Learned estimates of DFT results for known or invented materials (not calculations)

## CuPd(110) on SnO(001) (litharge structure)
ML-r²SCAN+rVV10 with HSE06 band edges results
Schottky barrier Φn: -0.18 eV

## CuAu(101) on LiCl(001) (rock salt structure)
ML-r²SCAN+rVV10 with HSE06 band edges results
Schottky barrier Φn: 4.33 eV

## Pd(111) on Si3N4(0001) (α-silicon nitride structure)
ML-r²SCAN+rVV10 with HSE06 band edges results
Schottky barrier Φn: 4.38 eV

## Cu3Au (111) in contact with thorium dioxide (110)
ML-r²SCAN+rVV10 with HSE06 band edges results
Schottky barrier Φn: 3.48 eV

## cobalt aluminide (110) in contact with rutile-structured titanium dioxide (110)
ML-r²SCAN+rVV10 with HSE06 band edges results
Schottky barrier Φn: 0.36 eV

## NiAl(110) on TiO2(101) (rutile structure)
ML-r²SCAN+rVV10 with HSE06 band edges results
Schottky barrier Φn: 0.39 eV

## copper (111) in contact with lithium phosphate (110)
ML-r²SCAN+rVV10 with HSE06 band edges results
Schottky barrier Φn: 4.76 eV

## TiAl(101) on BaWO4(101) (scheelite structure)
ML-r²SCAN+rVV10 with HSE06 band edges results
Schottky barrier Φn: 1.33 eV

## rhodium (001) in contact with β-gallia-structured alumina (100)
ML-r²SCAN+rVV10 with HSE06 band edges results
Schottky barrier Φn: 2.91 eV

## gallium (010) in contact with yttrium orthoaluminate (100)
ML-r²SCAN+rVV10 with HSE06 band edges results
Schottky barrier Φn: 3.08 eV

## hafnium (0001) in contact with lanthanum aluminate (10−14)
ML-r²SCAN+rVV10 with HSE06 band edges results
Schottky barrier Φn: 0.92 eV

## thallium (0001) in contact with yttrium orthovanadate (100)
ML-r²SCAN+rVV10 with HSE06 band edges results
Schottky barrier Φn: 0.23 eV

## lead (111) in contact with rutile-structured silica (100)
ML-r²SCAN+rVV10 with HSE06 band edges results
Schottky barrier Φn: 1.69 eV

## Y(0001) on MgTiO3(10−14) (ilmenite structure)
ML-r²SCAN+rVV10 with HSE06 band edges results
Schottky barrier Φn: 0.69 eV

## CuZn (110) in contact with lithium fluoride (001)
ML-r²SCAN+rVV10 with HSE06 band edges results
Schottky barrier Φn: 6.29 eV

## CuZn (110) in contact with tetragonal zirconia-structured zirconia (001)
ML-r²SCAN+rVV10 with HSE06 band edges results
Schottky barrier Φn: 1.11 eV

## Os(0001) on ZrO2(111) (baddeleyite structure)
ML-r²SCAN+rVV10 with HSE06 band edges results
Schottky barrier Φn: 1.75 eV

## Cu3Au (111) in contact with calcium fluoride (111)
ML-r²SCAN+rVV10 with HSE06 band edges results
Schottky barrier Φn: 4.10 eV

## calcium (111) in contact with scandium oxide (110)
ML-r²SCAN+rVV10 with HSE06 band edges results
Schottky barrier Φn: 1.06 eV

## molybdenum (110) in contact with lanthanum indate (001)
ML-r²SCAN+rVV10 with HSE06 band edges results
Schottky barrier Φn: 0.83 eV

## Os(0001) on ThO2(111) (fluorite structure)
ML-r²SCAN+rVV10 with HSE06 band edges results
Schottky barrier Φn: 2.70 eV

## Ga(010) on BaSO4(001) (baryte structure)
ML-r²SCAN+rVV10 with HSE06 band edges results
Schottky barrier Φn: 4.17 eV

## aluminum (001) in contact with lanthanum aluminate (10−14)
ML-r²SCAN+rVV10 with HSE06 band edges results
Schottky barrier Φn: 1.03 eV

## copper (001) in contact with copper aluminum oxide (01−12)
ML-r²SCAN+rVV10 with HSE06 band edges results
Schottky barrier Φn: 1.65 eV